Within ML-DFT (r2SCAN), the (11-20) La1 Mg4 Pt1 surface [P-62m, no. 189] is found to have a meta-GGA (r2SCAN) adsorption energy for *S of -3.2 eV.